Machine-learning estimates, not calculations

According to ML-estimated r2SCAN+rVV10, cubic Mo3Ge(100) deposited on orthorhombic ScAlO3(100) (remark: this method failed a lab check: work of separation) has an ideal work of separation of 1.87 J m-2.